A fitted model's guesses for known or invented materials

ML-DFT-r2SCAN run on (211)-oriented Ti6B2N surface (P42/mnm) finished: work function = 3.67 eV